Machine-learning estimates, not calculations

[ML-estimated r2SCAN+rVV10] Pm-3m HfRu(100) on Pa-3 CuS2(100): work of separation = 4.63 J m-2
[ML-estimated r2SCAN+rVV10] MnPd (001)/Ni2B (101) junction: work of separation = 3.95 J m-2